# Estimates from a network trained on simulations for real and hypothetical materials

Q: What does ML-HSE06 + spin-orbit coupling give for the Al0.25Ga0.75As0.0625P0.625Sb0.3125–InxGa1−xP (x = 0.9375) heterointerface grown on In0.25Ga0.75As(001) (remark: this method failed a lab check)?
A: The electron barrier from the first layer into the second is -0.40 eV.